Machine-learning estimates, not calculations

Compound; Functional; Remark; Ideal work of separation [J/m²]
Fm-3m TaN(100) on I4/mmm Ba3In2O6(001); ML-predicted r2SCAN+rVV10; this method failed a lab check: work of separation; 1.38
Pm-3n V3Sb(100) on Fm-3m Tl2PtCl6(100); ML-predicted r2SCAN+rVV10; this method failed a lab check: work of separation; 1.68
Fd-3m LiGa(110) on P6/mmm TiB2(10-11); ML-predicted r2SCAN+rVV10; -; 2.07
Fm-3m AgBr(100) on Cmcm AgCuS(110); ML-predicted r2SCAN+rVV10; -; 0.59
Pm-3m NbRh3(110) on R-3m CaCN2(11-20); ML-predicted r2SCAN+rVV10; this method failed a lab check: work of separation; 1.28
P-6m2 GaSe(0001) on R-3m SmSI(0001); ML-predicted r2SCAN+rVV10; -; 0.18
Fm-3m Ag(110) on C2/m NbAs2(001); ML-predicted r2SCAN+rVV10; -; 1.95
P21/m Pt6Si5(001) on Imm2 Cu2GeTe3(101); ML-predicted r2SCAN+rVV10; -; 1.78